# Surrogate-model predictions for materials that may not exist (not first-principles results)

At the ML-r²SCAN level, amorphous Si63Nb31P6 oxide (remark: a learned potential made the glass) shows a static dielectric constant of 6.72. At the ML-r²SCAN level, amorphous Si0.54Ge0.36Sr0.1O1.9 (remark: a learned potential made the glass) shows a static dielectric constant of 5.66.